Rough figures, taken from calculations and perturbed at random

We ran approximate HSE06 on the Hᵢ-C_P associate in zincblende indium(III) phosphide and found that its Eb (positive if bound) for n-type limit, EF = Ec is 1.14 eV.

When Si on Hf's site next to Sr on Hf's site in monoclinic HfO2 (P21/c) is calculated with approximate HSE06 (remark: the host may rearrange around Si_Hf–Sr_Hf(+1); a lower state of Si_Hf–Sr_Hf(+1) may be missing; the host may rearrange around Sr_Hf(0)), the Eb (positive if bound) for Si_Hf (q = +1) + Sr_Hf (q = 0) -> (Si_Hf-Sr_Hf) (q = +1) is 2.05 eV.